Estimates, from a fitted model

Columns: ML-estimated lattice constant [angstroms]; ML-estimated Debye temperature [K]; ML-estimated energy of formation [eV/atom]
Sm$_{0.86}$Ti$_{0.14}$F$_{3}$ (R$\bar{3}$c) = 8.96, 321, -4.21
In$_{1.97}$Co$_{0.03}$O$_{3}$ (Ia$\bar{3}$) = 10.62, 420, -1.90
Rb$_{2}$Ti$_{6}$PbCl$_{18}$ (R$\bar{3}$) = 10.07, 191, -1.89
Gd$_{2}$CdSe$_{4}$ (I$\bar{4}$3d) = 11.54, 192, -1.69
Mn$_{2}$Bi (P4/nmm) = 4.207, 171, 0.03
Nd0.06Dy3.94NiCd (F-43m) = 14.40, 192, -0.32
Li$_{0.95}$Na$_{0.05}$BeP (P4/nmm) = 3.708, 633, -0.66
Y2CoO4 (Fd-3m) = 8.13, 469, -3.15
Ti$_{1.02}$Cr$_{1.86}$W$_{0.012}$Mo$_{0.108}$ (Fd$\bar{3}$m) = 7.06, 492, -0.02
Ca$_{19}$Ag$_{8}$Si$_{7}$ (Fm$\bar{3}$m) = 9.57, 283, -0.41
TiCr$_{2}$Zn$_{3}$H$_{2}$O$_{10}$ (R$\bar{3}$m) = 6.90, 511, -2.08
Sr$_{2}$Nd$_{2}$Ti$_{2}$Cu$_{2}$O$_{11}$ (P4/mmm) = 3.897, 458, -2.96
Ti0.95Ba0.05H2 (I4/mmm) = 4.729, 498, -0.49
Ni0.33V0.92Cr0.08Se2 (P-3m1) = 5.705, 249, -0.76
Ge$_{2}$Au (Fm$\bar{3}$m) = 6.095, 214, 0.02
ScYTe$_{3}$ (R$\bar{3}$m) = 5.995, 213, -1.50
Rb$_{5}$Hg$_{2}$I$_{4}$Br$_{5}$ (I4/mcm) = 8.60, 96.8, -1.39
YMnP (P$\bar{6}$2m) = 6.234, 394, -1.14
NInSi (I4$_{1}$/amd) = 3.814, 386, -0.39
Li$_{6}$SeO$_{6}$ (R$\bar{3}$) = 8.09, 604, -1.98
CoB$_{2}$O$_{4}$ (Fd$\bar{3}$m) = 8.69, 824, -2.35
Al$_{3}$Pb$_{2}$InO$_{8}$ (Pn$\bar{3}$m) = 8.90, 333, -2.47
AgScSe2 (R-3m) = 4.018, 214, -1.24
LiCr$_{0.16}$Mn$_{1.84}$O$_{4}$ (Fd$\bar{3}$m) = 8.58, 487, -2.09
Gd$_{0.49}$Y$_{0.51}$PtMg (P$\bar{6}$2m) = 7.53, 216, -0.91
Cs$_{2}$WCl$_{4.09}$O$_{1.91}$ (Fm$\bar{3}$m) = 10.24, 123, -1.92
NiAl₄NdAs₂ (R-3m) = 4.099, 379, -0.71
CuGe$_{2}$Y (P4/nmm) = 4.180, 344, -0.61
Sr4AlIr3O12 (R-3m) = 5.219, 359, -2.19
Lu$_{6}$IrO$_{12}$ (R$\bar{3}$) = 9.21, 370, -3.24
K$_{2}$Mn$_{3}$Ce$_{2}$HgO$_{11}$ (P6$_{3}$/m) = 5.931, 366, -2.44
Ta$_{2.48}$Sn$_{1.52}$ (P6$_{3}$/mmc) = 6.69, 240, -0.16